ML-r²SCAN+rVV10 with HSE06 band edges gives Ag(001) on top of scheelite-type SrMoO₄(001) an electron Schottky barrier of 0.81 eV.
ML-r²SCAN and r²SCAN+rVV10 gives Bi2GeSe5 (P21/c) a static ε_r of 33.4.